Estimates, from a fitted model

Columns: ML-estimated elastic constant C11 [GPa]; ML-estimated Debye temperature [K]
PdY is 130 244
F$_{6}$OZn$_{4}$ is 140 390
Cs0.5Rb0.5CaF3 is 100 336
NaBaF$_{3}$ is 100 352
Mg3Al5Ge3P3O24 is 200 614
TaNdS$_{4}$ is 110 268
TiSeO is 160 298
Ca2TeNiO6 is 250 489